Machine-learning estimates, not calculations

At the ML-HSE06 level, beryllium in place of one hafnium atom paired with carbon substituting for oxygen in m-HfO2 shows a binding energy of the complex formed via Be_Hf(-2) + C_O(+2) → Be_Hf–C_O(0) of 3.34 eV.
According to surrogate HSE06, the Sr_Hf-V_Hf pair in HfZrO4 (Pc) (an ordered alloy) has a binding energy (positive if they attract) (between neutral defects) of 1.74 eV.